Estimates from a network trained on simulations (not simulated directly)

Fe5Co2Ir4Pt3 (space group #7)
functional: ML-r2SCAN
incompressibility: 236 GPa

SnPO3N (space group #1), (110) slab
functional: ML-r2SCAN
surface energy: 0.84 J m-2